Compound & Space group & Case & Theory & Remark & Result \\
\hline
(10-1) ordered K0.5Li1.5CaGeTe4 surface & C2/m, #12 & - & ML-r2SCAN meta-GGA & - & γ_surf 0.23 J/m^2 \\
Ca2IrGa2 & C2/m, #12 & - & ML-r2SCAN meta-GGA & - & elastic shear modulus 28.1 GPa \\
amorphous SiO2/HfO2 with a mixed-oxide dipole layer (75% Cs, 25% B) & - & - & ML-r2SCAN meta-GGA & a learned potential made the glass; this method failed a lab check; the HfO2 is largely crystalline & threshold voltage shift ΔVth -1.953 V \\
Na2MnCr2(KO4)3 & C2/c, #15 & - & ML-r²SCAN+U & - & estimated energy gap 1.37 eV \\
MgS1−xTex (x = 0.25)/HgxMg1−xS (x = 0.5625) grown on Zn0.4375Mg0.5625Se(001) & - & - & ML-HSE06 + SOC & this method failed a lab check & VBO (first layer relative to the second layer) 0.30 eV \\
Mo(110)/Sc-terminated ScB2(11−21) & - & - & ML-r²SCAN+rVV10 & this method failed a lab check & work of interfacial separation per unit area 3.08 J/m^2 \\
GaSb/Zn0.5625Cd0.4375Se0.75Te0.25 grown on Zn0.6875Cd0.3125Se(001) & - & - & ML-HSE06 + SOC & this method failed a lab check & VBO (first layer relative to the second layer) 1.37 eV \\
(100) LaMg4Ni surface & Pmma, #51 & - & ML-r2SCAN meta-GGA & - & workfunction 3.29 eV \\
Sc & Im-3m, #229 & dilute Si solute & ML-r2SCAN meta-GGA & - & solution energy referenced to the solute's elemental chemical potential -1.39 eV \\
Mg2Mn3O8 & C2/m, #12 & at 300 K & ML-r²SCAN+U & - & isotope-pure lattice thermal conductivity (LTC) 18.8 W/(m K) \\
Ba6Gd2Mo3O18 & R-3, #148 & - & ML-r2SCAN meta-GGA & - & me* 1.56 m0 \\
Mn2Au(110)/ZnIn2Se4(100) & - & - & ML-r²SCAN+rVV10 & this method failed a lab check & interface separation energy 1.29 J/m^2 \\